# Approximate values from a learned model for known or invented materials

ML-r2SCAN predicts that one boron and one yttrium atom with their lattice sites swapped in yttrium metaborate (YB3O6) [P2_1/m] (charge: 0) has a site-exchange energy for two neighboring atoms of 6.18 eV.
ML-r²SCAN+rVV10 gives Mo-terminated MoC(0001) (tungsten carbide type) covered by Sr(111) (remark: this method failed a lab check) a W_sep of 1.89 J/m².
ML-r2SCAN predicts that the interface between Y3Ni and a-Al2O3 (remark: a learned potential made the glass) has a work of separation W_sep without relaxation of 3.77 J/m².
ML-r2SCAN gives NbSrNa3O5 [P-1] a bulk modulus K of 73 GPa.
ML-r2SCAN predicts that amorphous Ga-Mg-O (cation ratio Ga:Mg = 53:47) (remark: a learned potential made the glass) has a static relative permittivity of 10.8.
ML-r2SCAN predicts that a neutral Se vacancy in Rb2Pt3Se4 [Fmmm] (Se-rich) has an energy of formation of 2.45 eV.
ML-HSE06 gives W on As's site in Sr3Si2As4 [C2/c] (remark: further charges may be stable) a charge-state transition level (+/0) referenced to the VBM of 0.57 eV.
ML-HSE06 predicts that RaTa2O6 [P-31m] has a static dielectric constant of 15.6.
ML-r²SCAN+rVV10 predicts that Ba3Ag2Te4 [C2/m] has a shear modulus of 16.9 GPa.
ML-r²SCAN+rVV10 gives the single-layer MoSe2/Td-WTe2 interface an ideal work of separation (unrelaxed) of 0.27 J/m².
ML-HSE06 gives the Hf3Ca4S10 (411) surface [I4/mmm] (from the bulk band edges) a VBM depth below vacuum of 5.68 eV.
ML-r²SCAN+rVV10 gives the (102) surface of CaCdZn2Te4 [I-42m] a VBM depth below vacuum of 5.53 eV.